ML estimates for known or invented materials (not simulated directly)

CrCuSrS<sub>3</sub> (space group #11), strontium hopping between interstitial positions, ion charge: 2, path: the easiest
functional: ML-HSE06 on a learned potential's paths
E<sub>mig</sub>: 1.08 eV

Ag<sub>10</sub>Mn<sub>3</sub> (space group #38), silver hopping between interstitial positions, path: the easiest
functional: ML-r2SCAN on a learned potential's paths
E<sub>mig</sub>: 0.11 eV

Nb<sub>5</sub>SiSb<sub>3</sub> (space group #193), niobium vacancy diffusion, path: the easiest
functional: ML-r2SCAN on a learned potential's paths
E<sub>mig</sub>: 2.42 eV

FeAg<sub>2</sub>SiS<sub>4</sub> (space group #2), silver vacancy diffusion, ion charge: 1, path: the easiest
functional: ML-HSE06 on a learned potential's paths
E<sub>mig</sub>: 0.32 eV

Li<sub>2</sub>MgGeO<sub>4</sub> (lithium magnesium germanate) (space group #7), magnesium hopping between interstitial positions, ion charge: 1, path: the easiest
functional: ML-HSE06 on a learned potential's paths
E<sub>mig</sub>: 0.75 eV

Bi<sub>3</sub>Lu<sub>3</sub>Ho<sub>3</sub>NdS<sub>15</sub> (space group #9), bismuth vacancy diffusion, ion charge: 2, path: the easiest
functional: ML-HSE06 on a learned potential's paths
E<sub>mig</sub>: 1.60 eV

Fe (iron) (space group #194), iron vacancy diffusion, path: the easiest
functional: ML-r2SCAN on a learned potential's paths
E<sub>mig</sub>: 0.61 eV

Eu<sub>5</sub>O<sub>10</sub>Se<sub>2</sub>Cl<sub>3</sub> (space group #12), chlorine hopping between interstitial positions, ion charge: -1, path: the easiest
functional: ML-r2SCAN on a learned potential's paths
E<sub>mig</sub>: 0.48 eV

Co<sub>10</sub>GeB<sub>3</sub> (space group #225), boron vacancy diffusion, path: the easiest
functional: ML-r2SCAN on a learned potential's paths
E<sub>mig</sub>: 1.95 eV

HgBaKSb (space group #129), barium vacancy diffusion, ion charge: 3, path: the easiest
functional: ML-HSE06 on a learned potential's paths
E<sub>mig</sub>: 0.99 eV

MoSc<sub>2</sub>N (space group #129), nitrogen vacancy diffusion, path: the easiest
functional: ML-r2SCAN on a learned potential's paths
E<sub>mig</sub>: 2.74 eV

Ta<sub>4</sub>Ca<sub>5</sub>O<sub>15</sub> (space group #165), calcium vacancy diffusion, ion charge: 2, path: the easiest
functional: ML-HSE06 on a learned potential's paths
E<sub>mig</sub>: 0.79 eV

PtIrBa<sub>2</sub>Si<sub>6</sub> (space group #225), barium vacancy diffusion, path: the easiest
functional: ML-r2SCAN on a learned potential's paths
E<sub>mig</sub>: 2.43 eV

RhErS<sub>3</sub> (space group #62), erbium vacancy diffusion, ion charge: 2, path: the easiest
functional: ML-HSE06 on a learned potential's paths
E<sub>mig</sub>: 2.06 eV

Gd<sub>10</sub>S<sub>19</sub> (space group #86), sulfur vacancy diffusion, ion charge: 2, path: the easiest
functional: ML-HSE06 on a learned potential's paths
E<sub>mig</sub>: 0.94 eV

PbO (space group P4/nmm), O migration by the vacancy mechanism, charge: -2, path: the easiest
functional: ML-HSE06 on a learned potential's paths
E<sub>mig</sub>: 0.45 eV

Mg<sub>4</sub>O<sub>3</sub>S (space group #215), sulfur hopping between interstitial positions, path: the easiest
functional: ML-HSE06 on a learned potential's paths
E<sub>mig</sub>: 0.75 eV

VCrO<sub>2</sub>Br<sub>2</sub> (space group #25), chromium hopping between interstitial positions, ion charge: 1, path: the easiest
functional: ML-r2SCAN+U on a learned potential's paths
E<sub>mig</sub>: 1.33 eV

Zn<sub>3</sub>CdS<sub>4</sub> (space group #215), zinc vacancy diffusion, ion charge: 2, path: the easiest
functional: ML-r2SCAN on a learned potential's paths
E<sub>mig</sub>: 1.26 eV

MgCuO2 (space group P4/mmm), Mg migration by the vacancy mechanism, charge: 2, path: the easiest
functional: ML-HSE06 on a learned potential's paths
E<sub>mig</sub>: 1.44 eV

AlY<sub>2</sub> (space group #166), yttrium vacancy diffusion, path: the easiest
functional: ML-r2SCAN+rVV10 on a learned potential's paths
E<sub>mig</sub>: 0.56 eV

Co<sub>2</sub>S<sub>3</sub> (cobalt sesquisulfide) (space group #167), sulfur hopping between interstitial positions, path: the easiest
functional: ML-HSE06 on a learned potential's paths
E<sub>mig</sub>: 0.65 eV

TaLa<sub>3</sub>O<sub>7</sub> (space group #63), lanthanum vacancy diffusion, ion charge: 3, path: the easiest
functional: ML-r2SCAN on a learned potential's paths
E<sub>mig</sub>: 1.88 eV

SrGa2O4 (space group P6322), Sr migration by the interstitial mechanism, charge: 2, path: the easiest
functional: ML-HSE06 on a learned potential's paths
E<sub>mig</sub>: 0.71 eV